A fitted model's guesses for known or invented materials

* Ca10Sn2Te3S9 (C2/m), at 300 K: ML-r²SCAN percentage contribution of four-phonon processes to the scattering of heat-carrying phonons 12.2
* Mo(PO4)Cl (P422), at 300 K: ML-r2SCAN+U percentage contribution of four-phonon processes to the scattering of heat-carrying phonons 24.1
* trigonal LiTe<sub>3</sub>YZn (P31m), evaluated at temperature T = 300 K: ML-r2SCAN+rVV10 percentage contribution of four-phonon processes to the scattering of heat-carrying phonons 12.2
* monoclinic B<sub>2</sub>Ca<sub>2</sub>O<sub>5</sub> (P2<sub>1</sub>/c), evaluated at temperature T = 300 K: ML-r²SCAN percentage contribution of four-phonon processes to the scattering of heat-carrying phonons 11.8